an ML model of the study of adsorption in HSE06+D4 (starting from r²SCAN's structures) gives Dy2YZr3Sc3O15 (101) [C2/m] an adsorption energy of N by HSE06+D4 of 1.66 eV.
an ML model of the study of adsorption in HSE06+D4 (starting from r²SCAN's structures) gives ScSbTe (211) [I4/mmm] an adsorption energy of S by HSE06+D4 of -0.96 eV.
an ML model of the study of adsorption in HSE06+D4 (starting from r²SCAN's structures) predicts that a (114)-oriented surface of CaTi2Pt2 intermetallic [I4/mmm] has an adsorption energy of CO by HSE06+D4 of -2.62 eV.
ML-DFT-r2SCAN gives the (221) surface of YTa2Fe3 [P4/mmm] an adsorption energy of O by r2SCAN of -2.96 eV.
ML-RPBE predicts that OTh3CN3 (100) [Pm-3m] has an adsorption energy of O by RPBE of -0.73 eV.
an ML model of the study of adsorption in HSE06 (starting from r²SCAN's structures) gives a (112)-oriented surface of strontium copper arsenide Sr3Cu4As4 [Immm] an adsorption energy of O by HSE06 of 0.03 eV.
ML-RPBE gives a (130)-oriented surface of Y2Ni2Zn intermetallic [Cmmm] an adsorption energy of N by RPBE of -0.96 eV.
an ML model of the study of adsorption in HSE06+D4 (starting from r²SCAN's structures) gives MgNb12Al3In2C6 (001) [P4mm] an adsorption energy of CO by HSE06+D4 of -1.06 eV.
ML-RPBE predicts that ordered In0.5Ga0.5O (011) [Amm2] has an adsorption energy of H by RPBE of -0.10 eV.
an ML model of the study of adsorption in HSE06 (starting from r²SCAN+rVV10's structures) gives Fe4As5O13 (01-1) [P-1] an adsorption energy of CO by HSE06 of -0.28 eV.
ML-DFT-r2SCAN gives the (010) surface of Ba2Pt3 [Cmcm] an adsorption energy of O by r2SCAN of -0.14 eV.
ML-DFT-r2SCAN gives a (100)-oriented surface of silver cobalt telluride AgCoTe4 [P2/m] an adsorption energy of O by r2SCAN of 1.45 eV.
ML-RPBE predicts that a (101)-oriented surface of lanthanum nickel copper germanide LaNiCuGe2 [P4/nmm] has an adsorption energy of O by RPBE of -1.01 eV.
an ML model of the study of adsorption in HSE06 (starting from r²SCAN's structures) gives the (11-22) surface of Ca4La3Al3Ir4 [P6/mmm] an adsorption energy of H by HSE06 of -0.82 eV.
ML-DFT-r2SCAN gives the (001) surface of Ta5MnRh6 [Immm] an adsorption energy of CO by r2SCAN of -2.28 eV.
ML-RPBE predicts that the (011) surface of Cr3Al2Ge4 [Fdd2] has an adsorption energy of CO by RPBE of -1.26 eV.
an ML model of the study of adsorption in HSE06+D4 (starting from r²SCAN's structures) gives Cd3(BTe3)2 (31-3) [P2/m] an adsorption energy of CH3 by HSE06+D4 of 1.03 eV.
an ML model of the study of adsorption in HSE06 (starting from r²SCAN's structures) predicts that a (201)-oriented surface of lutetium silver germanide Lu2Ag2Ge [P4/mbm] has an adsorption energy of H by HSE06 of -0.75 eV.
ML-RPBE predicts that the (001) surface of ZrTe3 [P21/m] has an adsorption energy of O by RPBE of 1.46 eV.
an ML model of the study of adsorption in HSE06 (starting from r²SCAN's structures) predicts that the (11-21) surface of MoGaSi [P3212] has an adsorption energy of S by HSE06 of -1.75 eV.
ML-RPBE gives Hf5O2N (311) [C2/c] an adsorption energy of OH by RPBE of -2.22 eV.
ML-RPBE predicts that a (103)-oriented surface of neptunium titanium iridium oxide Np6Ti3Ir4O10 [Immm] has an adsorption energy of H by RPBE of -0.51 eV.
an ML model of the study of adsorption in HSE06+D4 (starting from r²SCAN's structures) gives the (001) surface of Tm11Zr7Ge7As7S14 [P4/nmm] an adsorption energy of N by HSE06+D4 of 1.12 eV.
an ML model of the study of adsorption in HSE06+D4 (starting from r²SCAN's structures) predicts that the (310) surface of Pt2Cu5Mg4Nb4 [C2/m] has an adsorption energy of H by HSE06+D4 of -1.14 eV.